These calculated values have been blurred a little, so none is exact

Within approximate HSE06, an Y-on-Zr substitution next to an O vacancy in ordered Hf0.5Zr0.5O2 in #7 (an ordered alloy) is found to have a (+1/0) donor level above the valence band of 3.79 eV.
A F-on-O substitution next to a Ti-on-Al substitution in sapphire (Al2O3) was studied in approximate HSE06, where its binding energy Eb ((F_O–Ti_Al)⁰ formed from F_O⁺¹ + Ti_Al⁻¹, energy released on pairing) equals 0.78 eV.
Within approximate HSE06, an Al-on-Zr substitution next to a Si-on-Zr substitution in monoclinic ZrO2 is found to have a binding energy Eb ((Al_Zr–Si_Zr)⁰ formed from Al_Zr⁰ + Si_Zr⁰, energy released on pairing) of 1.35 eV.
A B-on-Si substitution next to the C self-interstitial in 4H-SiC was studied in approximate HSE06, where its binding energy Eb (Fermi energy at the conduction band edge, energy released on pairing) equals 0.81 eV.